Estimated by a model fitted to DFT

Calculations on B on the Si sublattice paired with the Cl-on-Si substitution at nearest-neighbour distance in 4H-SiC (space group P63mc) with ML-estimated HSE06 yield a charge-conserving binding energy for B_Si(-1) + Cl_Si(+3) → B_Si–Cl_Si(+2) of 1.61 eV. With estimated HSE06, we obtain for substitutional Te on the O sublattice paired with an O atom at an interstitial site in β-Ga2O3 a binding energy evaluated at mid-gap of 0.62 eV. With estimated HSE06, we obtain for Mn at a site normally held by Al and the Cd-on-Al substitution on neighbouring sites in wurtzite AlN (remark: shallow levels aren't counted) a location of ε(+1/0) above the valence band edge of 1.11 eV. Calculations on the Al_Si-V_Si pair in quartz (SiO2) (space group P3221) with ML-estimated HSE06 yield a binding energy (positive if they attract) (Fermi level at the valence band's top) of 2.44 eV. Calculations on the 1NN complex of interstitial Be with P on the Si sublattice in β-Si3N4 with ML-estimated HSE06 (remark: shallow levels aren't counted) yield a E(0/-1) − E_VBM of 3.75 eV. With ML-HSE06, we obtain for Zn on Al's site next to interstitial Na in α-Al2O3 a charge-conserving binding energy for Zn_Al(0) + Na_i(+1) → Zn_Al–Na_i(+1) of 0.3 eV. With surrogate HSE06, we obtain for a complex of Hf occupying one Ga site and one Li atom in an interstitial position at nearest-neighbour separation in wurtzite GaN a binding energy with pair and constituents neutral of -0.39 eV. With ML-predicted HSE06, we obtain for Li on Hf's site next to interstitial Ni in m-HfO2 (remark: shallow levels aren't counted) a -1/-2 ionization level above the VBM of 3.15 eV. With ML-estimated HSE06, we obtain for a nearest-neighbor pair of an extra, interstitial Cl atom and N in place of one B atom in h-BN a complex binding energy, N_B(0) + Cl_i(-1) → N_B–Cl_i(-1) of 2.41 eV. Calculations on a complex of a carbon atom occupying a zirconium site and scandium in place of one zirconium atom in monoclinic ZrO2 with ML-estimated HSE06 yield a fixed-charge binding energy for C_Zr(-2) + Sc_Zr(-1) → C_Zr–Sc_Zr(-3) of -0.08 eV. Calculations on a Be interstitial defect neighboring a vanadium interstitial defect in ZnO with estimated hybrid DFT (HSE06) yield a binding energy Eb (neutral pair from neutral constituents, positive if bound) of -0.06 eV. With ML-predicted HSE06, we obtain for Fe on the Si sublattice with Pt occupying one Si site as its nearest neighbour in diamond cubic Si (space group Fd-3m) (remark: shallow levels aren't counted) a transition level below conduction band (+1/0) of 0.84 eV. With estimated HSE06, we obtain for magnesium at a molybdenum site next to interstitial iron in bulk 2H-MoS2 a binding energy (positive if they attract) (between neutral defects) of 3.04 eV. Calculations on Ta substituting for Zr beside Cd on the Zr site in HfZrO4 (space group Pc) (an ordered alloy) with ML-estimated HSE06 yield a neutral complex dissociation energy of 4.05 eV. With surrogate HSE06, we obtain for the first-neighbour pair formed by a single Ca atom replacing Mg and a vacant Mg site in rock-salt MgO a pair binding energy (Ca_Mg(0) + v_Mg(-2) → Ca_Mg–v_Mg(-2)) of 0.19 eV. With ML-predicted HSE06, we obtain for C_O with a neighbouring V_O [+2] in SnO (space group P4/nmm) (tetragonal) a migration barrier of 1.42 eV. Calculations on the F-on-O substitution as a nearest neighbour of the Li interstitial in α-quartz GeO2 with ML-predicted HSE06 (remark: shallow levels aren't counted) yield a +2/0 thermodynamic level below the CBM of 2.29 eV.